A fitted model's guesses for materials that may not exist

With ML-HSE06+SOC, we obtain for InP0.8125Sb0.1875/Al0.4375Ga0.5625As0.4375Sb0.5625 on MgS0.6875Se0.3125(110) (remark: this method failed a lab check) a conduction band offset ΔEc (positive if lower in InP0.8125Sb0.1875) of 0.53 eV.

Calculations on an InAs0.0625P0.9375/Al0.125Ga0.875Sb heterostructure on InP(001) with ML-HSE06+SOC (remark: this method failed a lab check) yield a conduction band offset ΔEc (positive if lower in InAs0.0625P0.9375) of 0.60 eV.

Calculations on GaAs/AlAs0.5625Sb0.4375 on GaSb(001) with ML-HSE06+SOC (remark: this method failed a lab check) yield a conduction band offset ΔEc (positive if lower in GaAs) of 0.81 eV.

With ML-HSE06+SOC, we obtain for In0.625Ga0.375As0.9375P0.0625/Al0.1875Ga0.8125As0.5625Sb0.4375 on InP(001) (remark: this method failed a lab check) a conduction band offset ΔEc (positive if lower in In0.625Ga0.375As0.9375P0.0625) of 0.63 eV.